Machine-learning estimates, not calculations

carborundum (P6$_{3}$mc), interstitial Cu diffusion, 4H, q=0
functional: ML-predicted r2SCAN meta-GGA
migration barrier: 1.2 eV